Estimated by a model fitted to DFT

R-3m RbSmO2(10-14) on R-3m CaCN2(01-12) was studied in ML-predicted r2SCAN+rVV10, where its work of separation equals 0.77 J/m².